Note: every value here is a machine-learned estimate of the named method's result; none was calculated or measured. Some random noise has been added.

Our ML-predicted HSE06 estimate of the defect-defect binding energy for the Ti interstitial and a single Ti interstitial side by side in LaAlO3 (remark: all defects neutral) is 1.83 eV.
Applied to an empty O lattice site next to the Sb_O substitutional defect in LaAlO3 (R-3c), ML-predicted HSE06 gives the association energy (energy released on pairing, with all species neutral) as 3.87 eV.
In the case of an interstitial Cu atom and S substituting for As on neighbouring sites in AlAs, the defect-pair binding energy (all species neutral, positive for attraction) from ML-predicted HSE06 is -0.14 eV.
The value we adopt for the ML-predicted HSE06 pair binding energy (neutral charge states, negative if unbound) of a single Te atom replacing O directly beside substitutional Mo on the Ge site in quartz-type GeO2 is 0.76 eV.
When a complex of Sc at an interstitial site and an interstitial Cl atom at nearest-neighbour separation in zircon, ZrSiO4 (remark: all defects neutral) is treated with ML-predicted HSE06, the pair binding energy is 6.0 eV.
Modelling a complex of F substituting for N and the Si-on-N substitution at nearest-neighbour separation in bulk hexagonal BN (remark: all defects neutral) with ML-predicted HSE06, one finds that the pairwise binding energy is 4.2 eV.
The value we adopt for the ML-predicted HSE06 binding energy (cost of moving the two defects far apart, all species neutral) of the nearest-neighbour configuration of Na at a site normally held by Al and an extra Ti atom between lattice sites in zinc-blende AlAs is 3.3 eV.
When the Ta_i defect as a nearest neighbour of substitutional Pd on the Cu site in cuprite Cu2O is treated with ML-predicted HSE06, the neutral-pair binding energy (positive when the pair is more stable than its separate neutral parts) is 0.99 eV.
As for an interstitial Cr atom and an extra H atom between lattice sites side by side in CaF2, the neutral complex binding energy with ML-predicted HSE06 comes out at 1.24 eV.
ML-predicted HSE06 predicts the binding energy (drop in energy from two distant neutral defects to one neutral pair) for the first-neighbour pair formed by a single B atom replacing In and a single Ta interstitial in InGaAs2 (P-4m2) to be 0.9 eV.
The ML-predicted HSE06 number for the neutral binding energy (referenced to the two isolated neutral defects, positive if pairing is favoured) of the nearest-neighbour configuration of C occupying one Mo site and substitutional Zr on the Te site in monolayer MoTe2 is about 2.74 eV.
For a pair of adjacent defects in bulk 2H-MoS2 comprising a vacant S site and Ga on the Mo sublattice, the association energy (energy released on pairing, with all species neutral) expected from ML-predicted HSE06 is 1.8 eV.
The neutral-state binding energy obtained with ML-predicted HSE06 for Sn on the Si sublattice immediately neighbouring the Se_O substitutional defect in α-quartz SiO2 is 1.6 eV.
